Predictions of a model fitted to DFT for materials that may not exist (not first-principles results)

[ML-r²SCAN+rVV10 with HSE06 band edges] BaCu2Se2(001) (Pnma)/Y3Al5O12(110) (Ia-3d) junction: VBO (BaCu2Se2 relative to Y3Al5O12) = 3.2 eV
[ML-r²SCAN with HSE06 band edges] YSe/6H-SiC(000-1) (remark: this method failed a lab check): n-type SBH = 2.6 eV
[ML-r²SCAN on a learned potential's paths] AcF3 (Pnma), fluorine diffusing interstitially, ion charge: -1, path: the easiest: migration energy = 0.3 eV
[an ML model of a dielectric-dependent hybrid+SOC] BaGe0.25Hf0.75O3/BaSn0.5Hf0.5O3 interface grown on Ba0.5Ca0.5Zr0.5Hf0.5O3(001) (remark: this method failed a lab check): VBO (BaHf0.75Ge0.25O3 relative to BaHf0.5Sn0.5O3) = 0.2 eV
[ML-r2SCAN meta-GGA] amorphous silicon titanium oxide (Si0.77Ti0.23O2) (remark: a learned potential made the glass): energy of formation (E_form) = -2.9 eV/atom
[ML-r²SCAN+rVV10] 1L ZrSe2 in contact with Rh(100): Wad (unrelaxed) = 1.7 J/m2
[ML-r2SCAN meta-GGA] amorphous W–Ni–Zr–B (34 at.% W, 29 at.% Ni, 25 at.% Zr and 12 at.% B) (remark: a learned potential made the glass): formation energy relative to the pure elements = 0.0 eV/atom
[ML-r²SCAN+rVV10] RbLaTiS4 (C2/c): formation energy per atom = -1.9 eV/atom
[ML-HSE06+SOC] ZnSe/MgS0.875Se0.125 on Zn0.4375Mg0.5625S0.6875Te0.3125(110) (remark: this method failed a lab check): VBO (ZnSe relative to MgS0.875Se0.125) = 1.4 eV
[ML-r2SCAN meta-GGA] RuIr3Ga2Zr4 (P-1): bulk modulus K = 178 GPa
[ML-HSE06 hybrid DFT] AgAlO2 (P63/mmc), (10-12) surface, from the bulk band edges: IP = 5.7 eV
[ML-r2SCAN meta-GGA] Au6Pd2Ni15Fe4Mg5 (R3m): estimated E_gap = 0.0 eV